Surrogate-model predictions

GaN (P63mc), Br migration by the interstitial mechanism, wurtzite, charge +3 / surrogate r²SCAN / migration barrier: 1.37 eV
Si (Fd-3m), diffusion of interstitial Fe, diamond-cubic, 3+ charge state / surrogate r²SCAN / migration barrier: 0.87 eV
In2O3 (Ia-3), diffusion of interstitial Fe, bixbyite, 4+ charge state / ML-r²SCAN / migration barrier: 1.25 eV
GeO2 (P3121), P migration by the interstitial mechanism, α-quartz, charge +1 / ML-r²SCAN / migration barrier: 1.36 eV
SiO2 (P3221), diffusion of interstitial Al, α-quartz, neutral charge state / estimated HSE / migration barrier: 1.13 eV
BeO (P63mc), diffusion of interstitial S, wurtzite, neutral charge state / estimated r²SCAN / migration barrier: 0.96 eV
Si3N4 (P63/m), V_N-mediated C_N diffusion, β-phase, 2+ charge state / estimated r²SCAN / migration barrier: 4.04 eV
LiTaO3 (R3c), diffusion of interstitial Br, rhombohedral, 1- charge state / ML-r²SCAN / migration barrier: 1.03 eV
SiC (F-43m), V_C-mediated Ru_C diffusion, 3C, 1+ charge state / ML-estimated r²SCAN / migration barrier: 5.42 eV
BAs (F-43m), diffusion of interstitial Ru, zinc-blende, 1+ charge state / ML-estimated r²SCAN / migration barrier: 1.51 eV
Y2O3 (Ia-3), V_O-mediated As_O diffusion, bixbyite, 1+ charge state / ML-r²SCAN / migration barrier: 2.22 eV
YOF (R-3m), diffusion of interstitial C, rhombohedral, neutral charge state / ML-predicted r²SCAN / migration barrier: 1.61 eV